ML estimates for known or invented materials.

crystal & space group & case & theory & remark & result \\
\hline
In0.25Ga0.75As0.25Sb0.75/GaSb, coherently strained to (001)-oriented In0.375Ga0.625As & - & - & ML-HSE06 with spin–orbit coupling & this method failed a lab check & CBO (second layer relative to the first layer) 0.27 eV \\
MnIr2Te6 & C2/m & - & ML-HSE & - & predicted band-gap energy 0.00 eV \\
Ga4GeBi2Te & I-42m & - & ML-r2SCAN+rVV10 & - & compression modulus 48.8 GPa \\
CdSe/AlGaAs (Al fraction 0.0625), coherently strained to (001)-oriented InP & - & - & ML-HSE06 with spin–orbit coupling & this method failed a lab check & VBO (first layer relative to the second layer) -0.82 eV \\
InAsP (P fraction 0.75)/In0.4375Al0.4375Ga0.125As, coherently strained to (001)-oriented GaP0.25Sb0.75 & - & - & ML-HSE06 with spin–orbit coupling & this method failed a lab check & VBO (first layer relative to the second layer) -0.12 eV \\
Rb2SrPu3O12 & #12 & - & ML-HSE & - & predicted band-gap energy 2.24 eV \\
LaScO3/NaNb0.5Sb0.5O3, coherently strained to (001)-oriented SrTiO3 & - & - & an ML model of a dielectric-dependent hybrid with spin–orbit coupling & this method failed a lab check & CBO (second layer relative to the first layer) -2.05 eV \\
Ba2Sr2MgNiCl12(010) & #6 & - & ML-r2SCAN+rVV10 & - & surface energy 0.41 J m-2 \\
CePuAg2F12 & #6 & - & ML-HSE & - & high-frequency dielectric constant 2.94 \\
ML MoSSe (Se side down) contacted by TiTe2 & - & - & ML-r2SCAN+rVV10 with HSE06 band edges & this method failed a lab check & n-type SBH 1.32 eV \\
Li4SiS4 & Pnma & neutral S vacancy, S-rich & ML-r2SCAN+rVV10 & - & defect formation enthalpy ΔHf 3.24 eV \\
Cs3AuO2 & #14 & - & ML-r2SCAN+rVV10 & - & effective mass of holes 6.8 m0 \\
KZnInBr4 & #11 & - & ML-r2SCAN+rVV10 & - & electron effective mass 0.77 m0 \\
Mg2Pd4MnSn & #166 & - & ML-r²SCAN & - & ωp 5.69 eV \\
monolayer α-In2Se3 (tetrahedral In down) on Pt3Sn(111) & - & - & ML-r2SCAN+rVV10 with HSE06 band edges & this method failed a lab check & n-type SBH 0.74 eV \\
In3Si3Sn3P5 & #23 & - & ML-r2SCAN+rVV10 & - & compression modulus 64 GPa \\
R-3m Bi2Te3(0001) on Im-3m W(110) & - & - & ML-r2SCAN+rVV10 & this method failed a lab check & separation work 1.96 J m-2 \\
KHg2GaS4 & #23 & - & ML-r2SCAN+rVV10 & - & effective mass of holes 1.16 m0 \\
Sn3As4 & #121 & temperature: 300 & ML-r2SCAN+rVV10 & - & Tr(κL)/3 of the isotopically pure material at 300 K (BTE, r2SCAN functional) 8.8 W/m·K \\
Cu2HgSiSe3S & #8 & Mn(Si) & ML-r2SCAN with HSE06 band edges & further charges may be stable & (+/0) CTL above the VBM 0.39 eV \\
ML PtS2 contacted by Ru(0001) & - & - & ML-r2SCAN+rVV10 with HSE06 band edges & this method failed a lab check & n-type SBH 1.26 eV \\
La2PtZrSn4 & Amm2 & - & ML-r²SCAN & - & formation energy from the elements -0.81 eV/atom \\
Mg3Al4Zn3O12(10-11) & #148 & - & ML-r²SCAN & - & surface energy 1.60 J m-2 \\
Sr2Ta2O7 & Cmcm & Sr and Ta on each other's sites, charge: 0 & ML-r²SCAN & - & E_f (close antisite pair) 4.20 eV \\
Er9Co6Re5Sn12B7(100) & #12 & - & ML-r²SCAN & - & work function φ 4.17 eV \\
Ti2ScCN2 & P3m1 & - & ML-GGA-PBEsol & - & formation energy from the elements -1.64 eV/atom \\
crystalline NbN on amorphous Al2O3 & - & - & ML-r²SCAN & a learned potential made the glass & work per unit area to separate the interface without relaxation 1.59 J m-2 \\
β-Na3AlH6 & #225 & Na(i) & ML-HSE & further charges may be stable & (0/-) CTL above the VBM 3.77 eV \\
CaGeF6 & #2 & - & ML-r²SCAN & - & ε_elec from r2SCAN 1.99 \\
Ag(001) bonded to LiF(110) (rock salt type) & - & - & ML-r2SCAN+rVV10 with HSE06 band edges & - & n-type SBH 5.96 eV \\
bcc Cs(100)/cubic CeO2(110) junction & - & - & ML-r2SCAN+rVV10 & this method failed a lab check & separation work 0.94 J m-2 \\
a-Se43Ge40Te17 & - & - & ML-r2SCAN+rVV10 & a learned potential made the glass & tensile modulus 22.3 GPa \\